At the ML-r2SCAN level, YPd2Au [P4/mmm] shows a permittivity at 633 nm (ε1) of 2.8.
According to ML-r2SCAN, SiCoRuGe [F-43m] has a permittivity at 633 nm (ε1) of 6.8.
At the ML-r2SCAN level, Sr2La4In3Ga6 [P3] shows a permittivity at 633 nm (ε1) of 0.2.
According to ML-r2SCAN, Ag3Al [I4/mmm, #139] has a permittivity at 633 nm (ε1) of -13.5.
According to ML-r2SCAN, Ca2Te6P5 [I4/mmm, #139] has a permittivity at 633 nm (ε1) of 0.3.
According to ML-r2SCAN, Ba6NiIn2 [P21/c] has a permittivity at 633 nm (ε1) of -2.8.
At the ML-r2SCAN level, Sc3Ni9HgIr6Ru [P4/mmm] shows a permittivity at 633 nm (ε1) of -6.9.
According to ML-r2SCAN, L21 Co2FeAl has a permittivity at 633 nm (ε1) of 10.5.
At the ML-r2SCAN level, Ho3Fe4Zn4 [R-3c, #167] shows a permittivity at 633 nm (ε1) of -4.2.
At the ML-r2SCAN level, Sc2Sn9Zn [P4/mmm, #123] shows a permittivity at 633 nm (ε1) of -28.1.
According to ML-r2SCAN, Sc2Cu3Hf2 [Cmmm, #65] has a permittivity at 633 nm (ε1) of -3.3.
According to ML-r2SCAN, Sr3Ta9Ti16Re12 [P4mm] has a permittivity at 633 nm (ε1) of 5.8.